Surrogate-model predictions

surrogate r2SCAN+rVV10 predicts that Cu₃TaSe₄(110) with a KNdTe₂(10-14) overlayer has a work per unit area to separate the interface into two free surfaces of 0.6 J/m2.

surrogate r2SCAN+rVV10 gives P42/mnm RuO2(100) on I-43d Bi4Ge3O12(110) (remark: this method failed a lab check: work of separation) a work per unit area to separate the interface into two free surfaces of 1.2 J/m2.

surrogate r2SCAN+rVV10 gives ThIr₅(0001) with a Fe₄N(111) overlayer a work per unit area to separate the interface into two free surfaces of 5.8 J/m2.

surrogate r2SCAN+rVV10 predicts that hexagonal NbN(10-12) with a TaSe₃(001) overlayer has a work per unit area to separate the interface into two free surfaces of 2.5 J/m2.

surrogate r2SCAN+rVV10 gives LaCd(110) with a Sb₂Te(0001) overlayer a work per unit area to separate the interface into two free surfaces of 1.4 J/m2.

surrogate r2SCAN+rVV10 predicts that Sm₂O₂S(0001) with a MgCu₂(110) overlayer (remark: this method failed a lab check: work of separation) has a work per unit area to separate the interface into two free surfaces of 1.3 J/m2.

surrogate r2SCAN+rVV10 gives Ti₃O(0001) with a HoTl(111) overlayer a work per unit area to separate the interface into two free surfaces of 3.1 J/m2.

surrogate r2SCAN+rVV10 gives PbZrO₃(001) with a Ca(100) overlayer (remark: this method failed a lab check: work of separation) a work per unit area to separate the interface into two free surfaces of 1.5 J/m2.

surrogate r2SCAN+rVV10 predicts that Cu₃Al(001) with a TbAs(100) overlayer has a work per unit area to separate the interface into two free surfaces of 1.7 J/m2.

surrogate r2SCAN+rVV10 predicts that YAg(110) with a HfC(100) overlayer has a work per unit area to separate the interface into two free surfaces of 2 J/m2.

surrogate r2SCAN+rVV10 gives CaS(100) with a ScAl₃(110) overlayer (remark: this method failed a lab check: work of separation) a work per unit area to separate the interface into two free surfaces of 0.9 J/m2.

surrogate r2SCAN+rVV10 gives ZnAl₂S₄(110) with a Na(110) overlayer (remark: this method failed a lab check: work of separation) a work per unit area to separate the interface into two free surfaces of 0.9 J/m2.

surrogate r2SCAN+rVV10 predicts that Fe₃Al₂Si₄(001) with an Au(100) overlayer has a work per unit area to separate the interface into two free surfaces of 2.9 J/m2.

surrogate r2SCAN+rVV10 predicts that GaS(0001) with an Ag(110) overlayer (remark: this method failed a lab check: work of separation) has a work per unit area to separate the interface into two free surfaces of 0.6 J/m2.

surrogate r2SCAN+rVV10 gives Ir₃Si₄(100) with a ScS(100) overlayer a work per unit area to separate the interface into two free surfaces of 2 J/m2.

surrogate r2SCAN+rVV10 predicts that an Os(0001) coating on V-terminated VB₂(0001) (remark: this method has passed no lab check, and failed one on pairs that react) has a reversible work per unit area to separate the interface into two free surfaces of 6.1 J/m2.